NaBiSe₃ [R-3]
functional: ML-DD-r2SCANH with spin-orbit coupling
E_g^dir − E_g (DD-r2SCANH): 0.11 eV

CoAsTe [P213], at 300 K
functional: ML-r2SCAN meta-GGA
percentage of lattice thermal conductivity from wave-like tunnelling: 1

Sc₄Ru₃Al [P4/mmm]
functional: ML-r2SCAN meta-GGA
interband ε_2 at 1.5 eV: 18

Ca₂IF₃ [R-3m]
functional: ML-r2SCAN+rVV10 shifted to the HSE06 gap
refractive index perpendicular to the c axis at 589 nm: 1.8

ZnCr2TiO6 [R3]
functional: ML-r2SCAN+U
paramagnetic Curie temperature θ_p: 25 K

Ta3Mn8Si [P3m1]
functional: ML-r2SCAN meta-GGA
unscreened intraband plasma energy: 1.4 eV

NdCrF₆ [R-3]
functional: ML-r2SCAN+U
in-plane (ab) hole effective mass: 22 m_0

SrCdO₂ [P4/mmm], interstitial H (Hᵢ), in the growth that favours it most
functional: ML-r2SCAN with HSE06 band edges
remark: further charges may be stable
defect formation energy ΔH_D,q (q = 0, E_F = E_V): 0.9 eV

Y10In15Co6Ni4 [R3]
functional: ML-r2SCAN meta-GGA
Young modulus: 103 GPa

La₂Hf₅Mg₄Al₃Ir₂ [Pnma]
functional: ML-r2SCAN meta-GGA
Fermi-level density of states: 0.60 per eV per atom

Sc2GaSnSb2Pt18 [Imm2]
functional: ML-r2SCAN meta-GGA
interband ε_2 at 5 eV: 9

Cr2FeCu [P4/mmm]
functional: ML-r2SCAN meta-GGA
saturation magnetization: 0.14 T

Ca₂IrAg [P2₁/m]
functional: ML-r2SCAN meta-GGA
absorption cross section per unit volume of a small sphere in water from 700 to 1350 nm: 6.0 μm²/μm³

BaZn₂P₂ [P-3m1], (01-11) slab
functional: ML-r2SCAN+rVV10
predicted surface bandgap E_g: 0.7 eV

AuBa₂Ge [P4/mmm]
functional: ML-r2SCAN meta-GGA
product of resistivity and electron mean free path along the most favourable axis: 16 ×10⁻¹⁶ Ω m²

SmYS3 [Pnma]
functional: ML-r2SCAN meta-GGA
upper limit of the phonon spectrum: 355 cm-1